# Predictions of a model fitted to DFT for known or invented materials (not simulated directly)

formula  symmetry  functional  result
Au1 P2 Pd1 Sr1  I-4m2, No. 119  ML-r2SCAN  product of electrical resistivity ρ and carrier mean free path λ 21.1 ×10⁻¹⁶ Ω m²
thio-LISICON Li<sub>4</sub>GeS<sub>4</sub>  -  ML-r2SCAN  estimated smallest direct gap including spin–orbit coupling (SOC) 3.02 eV
ZrV2Ga  P4/mmm  ML-r2SCAN  real part ε<sub>1</sub> of the complex permittivity for 633 nm light 7.6
Au1 F5 Ge1  Pnc2, No. 30  ML-r2SCAN  universal anisotropy index A^U 6.2
Al1 P1 Se4  P-42c, No. 112  ML-r²SCAN+rVV10 and r²SCAN  longitudinal piezoelectric e constant maximised over direction 0.07 C m⁻²
Ga2 Mg1 O6 Ti1  R-3, No. 148  ML-r2SCAN  universal anisotropy index A^U 0.65
Hg2 In3 O6 W1  C2/m, No. 12  ML-r2SCAN  energy of cohesion 4.12 eV/atom
Nb1 Ni6 Sc1  P4/mmm, No. 123  ML-r2SCAN  bulk/shear modulus ratio 2.06